Neural-network predictions for materials that may not exist (not simulated directly).

formula  symmetry  system  theory  migration barrier [eV]
Al15In4Sn9  Ibam  Al migration by the interstitial mechanism, path: the easiest  ML-r²SCAN on a learned potential's paths  0.44
Mg3As2  Ia-3  Mg migration by the vacancy mechanism, charge: 2, path: the easiest  ML-r²SCAN on a learned potential's paths  0.69
K₃VS₄ (potassium vanadium sulfide)  I4̄3m, No. 217  Sᵢ migration, path: the easiest  ML-r²SCAN+rVV10 on a learned potential's paths  0.51
Au-Sn compound AuSn₂  Fm3̄m, No. 225  Snᵢ migration, path: the easiest  ML-r²SCAN on a learned potential's paths  0.19